# Neural-network predictions (not first-principles results)

Crystal & Method & Remark & Work of separation W_sep [J/m^2] \\
\hline
tetragonal Sr4P2O(001) on top of orthorhombic BaCu2Se2(100) & ML-r2SCAN+rVV10 & this method failed a lab check & 1.4 \\
CsCl-type PrCd(110) on top of hexagonal BaAgSb(10-10) & ML-r2SCAN+rVV10 & this method failed a lab check & 1.1 \\
tetragonal Mn2Au(001) on top of orthorhombic HfGeTe4(010) & ML-r2SCAN+rVV10 & this method failed a lab check & 1.2 \\
I-42m V3S(110) on P4/mbm Nb3B2(100) & ML-r2SCAN+rVV10 & this method failed a lab check & 4.3 \\
delafossite PtCoO2(01-12) on top of cubic SrTl(110) & ML-r2SCAN+rVV10 & this method failed a lab check & 2.1 \\
2H-AgAlO2(11-20) on top of monoclinic Te2O5(001) & ML-r2SCAN+rVV10 & this method failed a lab check & 1.1 \\
bcc Li(100) on top of TiO2(112) (I41/amd), lattice match 2 & ML-r2SCAN+rVV10 & this method failed a lab check & 1.8 \\
h-YInO3(11-20) on top of hexagonal WSe2(0001) & ML-r2SCAN+rVV10 & this method failed a lab check & 0.4 \\
orthorhombic antiperovskite Sr3SiO(010) on top of monoclinic Ba2ZnO3(001) & ML-r2SCAN+rVV10 & this method failed a lab check & 1.2 \\
cubic NaCl(100) on top of tetragonal Ba2ZrO4(001) & ML-r2SCAN+rVV10 & this method failed a lab check & 0.6 \\
orthorhombic ScAlN2(110) [wurtzite (10-10)] on top of α-V3S(110) & ML-r2SCAN+rVV10 & this method failed a lab check & 2.5 \\
orthorhombic GeS(100) on top of tetragonal SrO2(001) & ML-r2SCAN+rVV10 & this method failed a lab check & 0.4 \\
trigonal SiO2(10-11) on top of cubic BaSnO3(100), lattice match 2 & ML-r2SCAN+rVV10 & this method failed a lab check & 2.3 \\
antifluorite Ir2P(110) on top of cubic CoGa(110) & ML-r2SCAN+rVV10 & this method failed a lab check & 3.8 \\
hexagonal BeO(10-10) on top of cubic BeS(100) & ML-r2SCAN+rVV10 & this method failed a lab check & 1.0 \\
cubic LaSb(100) on top of orthorhombic K2PtS2(011) & ML-r2SCAN+rVV10 & this method failed a lab check & 0.4 \\